Neural-network predictions for possibly hypothetical materials (not calculations):

formula & symmetry & method & real part of the dielectric constant at a wavelength of 633 nm \\
\hline
cubic MgSc$_7$UAl$_3$ & #217 & ML-DFT-r2SCAN & -4 \\
HfTi3Sn2 & Cmmm & ML-DFT-r2SCAN & 1 \\
rhombohedral Zr$_2$PSe$_2$ & #166 & ML-r2SCAN+rVV10 & 7 \\
tetragonal Sr$_2$Pd$_5$Re$_2$Ca & #127 & ML-DFT-r2SCAN & 1 \\
tetragonal Ca$_2$PdIr$_3$Al$_4$ & #115 & ML-DFT-r2SCAN & -6 \\
tetragonal Ta$_2$MoPt & #123 & ML-DFT-r2SCAN & 7 \\
orthorhombic ScFe$_2$Sb$_2$ & #59 & ML-DFT-r2SCAN & 3 \\
hexagonal Sc$_3$VCr$_3$GeBi & #189 & ML-DFT-r2SCAN & 8 \\
monoclinic Ba$_3$Ni$_4$Ga$_7$ & #12 & ML-DFT-r2SCAN & -5 \\
tetragonal SrFeCoSi$_2$ & #119 & ML-DFT-r2SCAN & 2 \\
orthorhombic BaZnAl & #62 & ML-DFT-r2SCAN & 2 \\
rhombohedral Sr$_3$Mg$_{18}$Ni$_6$Ag$_{18}$Ir$_{14}$ & #166 & ML-DFT-r2SCAN & -7 \\
orthorhombic Ba$_3$Al$_4$Si$_6$ & #42 & ML-DFT-r2SCAN & 10 \\
orthorhombic HfSc$_3$Nb$_2$Ga$_{12}$ & #44 & ML-DFT-r2SCAN & 6 \\
K5Pb2P5 & C2/m & ML-r2SCAN+rVV10 & 7 \\
tetragonal TaPd$_3$Ga$_2$ & #123 & ML-DFT-r2SCAN & -6 \\
triclinic Ba$_4$LaY$_6$Sc$_{10}$ & #1 & ML-DFT-r2SCAN & -4 \\
orthorhombic Ba$_3$Co$_2$Mn$_3$ & #63 & ML-DFT-r2SCAN & 1 \\
orthorhombic Y$_3$Pd$_2$Ge$_3$ & #63 & ML-DFT-r2SCAN & 3 \\
orthorhombic Y$_2$MoPdCu$_4$ & #38 & ML-DFT-r2SCAN & -2 \\
monoclinic Ta$_4$Nb$_4$C$_2$SO & #5 & ML-DFT-r2SCAN & 1 \\
orthorhombic Ca$_3$PdAg$_2$ & #65 & ML-DFT-r2SCAN & -12 \\
monoclinic AsTeSe$_3$ & #11 & ML-r2SCAN+rVV10 & 15 \\
monoclinic NaHg$_2$F$_8$ & #12 & ML-r2SCAN+rVV10 & 2 \\